Estimates, from a fitted model

Columns: ML-estimated energy gap [eV]; ML-estimated volume modulus [GPa]; ML-estimated Young modulus [GPa]
La<sub>0.85</sub>Nd<sub>0.15</sub>NbO<sub>4</sub>: 4.39 120 121
AlLa<sub>3</sub>NiSe<sub>7</sub>: 1.44 54 68
O4PrSb: 3.75 140 159
Zr<sub>0.79</sub>Cd<sub>0.21</sub>O<sub>2</sub>: 4.69 180 197
Li<sub>0.99</sub>Zn<sub>0.01</sub>NbO<sub>3</sub>: 3.89 120 162
I<sub>4</sub>O<sub>12</sub>PdSr: 1.91 34 43.2
Mg5Ta3Ga3O9F16: 5.63 100 149
ReS0.97Se0.03Te: 0.94 80 113
cubic BiCl<sub>6</sub>Cs<sub>2</sub>Li [Fm-3m]: 3.49 21 26.7
Se<sub>8</sub>SiV<sub>4</sub>: 0.36 72 82
monoclinic MgNa<sub>2</sub>S<sub>6</sub>Si<sub>2</sub> [Cc]: 3.76 30 38.5
CsAl(SeO3)2: 5.38 35 60
orthorhombic GeSe<sub>2</sub>Zn [Pna2<sub>1</sub>]: 1.64 37 53
Br<sub>6</sub>Cr<sub>2</sub>I<sub>6</sub>PbTl<sub>2</sub>: 1.32 17 19.8
Bi<sub>4</sub>CsKS<sub>5</sub>Se<sub>2</sub>: 0.94 29 41.2
Cd<sub>5</sub>Cs<sub>3</sub>HgS<sub>12</sub>Tm<sub>3</sub>: 2.87 38 48.9
Sr5Ta3.97Os0.03O15: 4.06 130 166
CdSb<sub>2</sub>Si: 0.99 56 64
MnS<sub>0.98</sub>Se<sub>0.02</sub>: 3.07 62 66
KSbTe<sub>2</sub>: 0.50 24 33.5
LiIn<sub>0.35</sub>Ga<sub>0.65</sub>Te<sub>2</sub>: 1.82 30 31.6
Zn<sub>0.95</sub>Cd<sub>0.05</sub>Se: 2.59 63 73
Na<sub>1.94</sub>Ag<sub>0.06</sub>SnS<sub>3</sub>: 2.70 26 31.3
IrNaO<sub>2</sub>: 1.86 130 163
Ce<sub>2</sub>NiO<sub>6</sub>V: 0.87 160 165
Sb1.95Cu0.05S3: 1.59 27 37.2
EuHgSnS1.6Se2.4: 1.90 36 42.6
Ba<sub>3</sub>B<sub>1.69</sub>Sb<sub>0.31</sub>S<sub>6</sub>: 2.94 34 42.0
Gd<sub>3</sub>Na<sub>2</sub>RbSe<sub>6</sub>: 2.94 39 55
GaRbSe<sub>2</sub>: 2.71 24 29.5
Ge<sub>2</sub>KP<sub>3</sub>: 1.47 34 49.6
Na2Mg0.5Zn0.5SnS4: 2.76 33 39.6